Machine-learning estimates for possibly hypothetical materials

We ran ML-HSE06+D3 on CuInSe3Sn in Cmc21, #36 and found that its predicted Eg is 1.14 eV.
We ran ML-HSE06 on Li5O8Rh3 in P-1, #2 and found that its predicted Eg is 1.01 eV.
When GaPb2PoRb2Te3 in P63/mmc, #194 is calculated with ML-HSE06, the predicted Eg is 0.69 eV.
When AgSc5Te8 in F-43m is calculated with ML-HSE06, the predicted Eg is 1.36 eV.
We ran ML-GW (G₀W₀@r²SCAN) on Ca2Te3Zn in Cmc21, #36 and found that its predicted Eg is 3.52 eV.
We ran ML-HSE06 on Bi4Hf3Ru2 in Pmn21, #31 and found that its predicted Eg is 0.00 eV.
We ran ML-HSE06 on Na2BeSiS4 in I-4 and found that its predicted Eg is 4.65 eV.
We ran ML-HSE06 on Co4Cu3Sn3P5 in Immm and found that its predicted Eg is 0.00 eV.
When CuLa6O7SZn2 in R-3, #148 is calculated with ML-HSE06, the predicted Eg is 0.00 eV.
When Ba2Ca4Sb3I3 in R-3m is calculated with ML-HSE06, the predicted Eg is 1.80 eV.
We ran ML-HSE06 on H16La3Mg8N12Y9 in P3221, #154 and found that its predicted Eg is 2.63 eV.
When BaAgBiO3 in P21/m is calculated with ML-HSE06, the predicted Eg is 2.99 eV.
We ran ML-DD-RSH-CAM with r²SCAN's spin-orbit coupling on O7Ru2Zr in Pnna, #52 and found that its predicted Eg is 1.31 eV.
When BH19N4O5Si9 in Cc, #9 is calculated with ML-HSE06, the predicted Eg is 6.14 eV.
When ordered Ta0.75Nb0.25VO5 in Pm, #6 is calculated with ML-HSE06, the predicted Eg is 3.43 eV.
We ran ML-DD-r²SCANH with spin-orbit coupling on Sc4As2O9 in P1 and found that its predicted Eg is 5.30 eV.
When Al3BiFe4O28P6 in P213, #198 is calculated with ML-HSE06, the predicted Eg is 3.32 eV.
We ran ML-HSE06 on Na5CrCl8 in Cmmm and found that its predicted Eg is 4.18 eV.
When Ge16H13NO4 in P-1, #2 is calculated with ML-HSE06, the predicted Eg is 1.82 eV.
We ran ML-HSE06 on InNZr3 in P4/mbm, #127 and found that its predicted Eg is 0.00 eV.
When AgPt2S4 in P2/m is calculated with ML-GW (G₀W₀@r²SCAN), the predicted Eg is 0.89 eV.
We ran ML-HSE06 on ordered Cs0.5Rb0.5ScGeTe3 in P21/m, #11 and found that its predicted Eg is 1.23 eV.
We ran ML-HSE06 on Co3PO8 in C2/m and found that its predicted Eg is 2.15 eV.
When ordered MgSnSb0.5P1.5 in C2, #5 is calculated with ML-HSE06, the predicted Eg is 1.55 eV.